These calculated values have been blurred a little, so none is exact.

The approximate r2SCAN (VASP, relaxed, k points: 3, spin orbit: False) ΔΦ_Bn for the antimony impurity occupying silicon site 6 in plane 4, surrounded by 4 Si, at an amorphous Ti0.50Si0.50 contact on silicon (wide sample 6) is -0.3 eV.
Turning to B for Si in plane 2 (site 1, with 4 Si as neighbours) at a contact of amorphous Ti0.50Si0.50 on Si, sample 14, the approximate r2SCAN (Ansatz, on VASP's structure, k points: 4) ΔΦ_Bn amounts to about 0.0 eV.
With exchange and correlation described by approximate HSE06 (Ansatz, unrelaxed), the ΔΦ_Bn for Al for Ge in plane 3 (site 4, with 1 Ti, 1 Ge and 3 Si as neighbours) at a contact of amorphous Ti0.33(Si,Ge)0.67 on Si0.5Ge0.5, sample 4 is about 0.71 eV.
[approximate r2SCAN (VASP, relaxed, spin orbit: False)] The ΔΦ_Bn for an atom of indium inserted among 2 Ti and 7 Si neighbours in a void of the amorphous Ti0.50Si0.50 contact film on Si (sample no. 25, site no. 2) is about 0.15 eV.
In the approximate r2SCAN (VASP, relaxed, k points: 4) description of As for Si in the film (site 1, with 1 Ti and 3 Si as neighbours) at a contact of amorphous Ti0.50Si0.50 on Si, sample 4, the ΔΦ_Bn is 0.10 eV.
For the ΔΦ_Bn for the As-on-Ge defect in atomic layer 4 (site 6, next to 2 Ge and 2 Si atoms) of the Si0.5Ge0.5/amorphous Ti0.50(Si,Ge)0.50 junction, wide sample 6, the approximate r2SCAN (VASP, unrelaxed, k points: 3) value is -0.6 eV.
Evaluating the ΔΦ_Bn for a substitutional gallium impurity at the a-Ti0.33(Si,Ge)0.67-on-Si0.5Ge0.5 contact (sample 3, atomic plane 3, Si site 1, first shell of 1 Ge and 3 Si) with approximate r2SCAN (VASP, unrelaxed, k points: 6) gives 0.7 eV.
